# Properties predicted by machine learning for possibly hypothetical materials

- As3O18ScSi2V2 in Imm2: ML-r2SCAN electronic permittivity by r2SCAN 3.8
- F13O4SnTl2 in P1: ML-HSE06 electronic permittivity 2.6